Estimates, from a fitted model

# ML-estimated fundamental band gap [electron volts]; ML-estimated melting temperature T_m [K]
ErMgB5O10 = 7.70, 1400
Li4(ORb)3Cl = 4.02, 950
Ti0.75Si0.25BrN = 1.61, 1300
Pb₃PO₄F₃ = 4.35, 1100
Al₀.₄₅Cd₀.₅₅Sb₀.₆Te₀.₄ = 1.60, 1100
Zn0.1Be0.9O (P63mc) = 8.62, 2000
Na₂Cr₂SnSe₆ = 1.02, 1000
Ba₂Na₂SeS₄O₂ (P1̄, #2) = 2.54, 900